# Approximate values from a learned model for materials that may not exist (not calculations)

We ran ML-DFT (r2SCAN) on the (10-11) surface of CdO in P63/m (from the bulk band edges) and found that its ionization potential is 5.6 eV.
When a (121) slab of LiCaAs (lithium calcium arsenide) in Pnma, no. 62 (from the bulk band edges) is calculated with ML-hybrid DFT (HSE06), the ionization potential is 4.2 eV.
We ran ML-hybrid DFT (HSE06) on SnGeS2(110) surface in Pmc2_1, no. 26 (from the bulk band edges) and found that its ionization potential is 5.2 eV.
We ran ML-r2SCAN+rVV10 on potassium lanthanum sulfide(0001) surface in R-3m, no. 166 (from the bulk band edges) and found that its ionization potential is 2.8 eV.
When Sr3SI3Br(100) surface in P2_1/m, no. 11 (from the bulk band edges) is calculated with ML-hybrid DFT (HSE06), the ionization potential is 6.6 eV.
When Ba3As2S7(310) surface in C2/c, no. 15 (from the bulk band edges) is calculated with ML-hybrid DFT (HSE06), the ionization potential is 5.6 eV.
We ran ML-r2SCAN+rVV10 on a (101) slab of Cu3AuGa4Te8 (copper gold gallium telluride) in P1, no. 1 (from the bulk band edges) and found that its ionization potential is 4.8 eV.
When scandium aluminate(001) surface in C2/m, no. 12 (from the bulk band edges) is calculated with ML-DFT (r2SCAN), the ionization potential is 7.4 eV.
When a (10-14) slab of InRhF6 (indium rhodium fluoride) in R-3, no. 148 (from the bulk band edges) is calculated with ML-DFT (r2SCAN), the ionization potential is 8.1 eV.
We ran ML-DFT (r2SCAN) on ZrSi2O6(110) surface in C2/c, no. 15 (from the bulk band edges) and found that its ionization potential is 7.4 eV.
We ran ML-hybrid DFT (HSE06) on titanium tetrafluoride(010) surface in Fdd2, no. 43 (from the bulk band edges) and found that its ionization potential is 12.1 eV.
When a (101) slab of NaSr2Nb3O10 (sodium strontium niobium oxide) in P4/mmm, no. 123 (from the bulk band edges) is calculated with ML-hybrid DFT (HSE06), the ionization potential is 6.9 eV.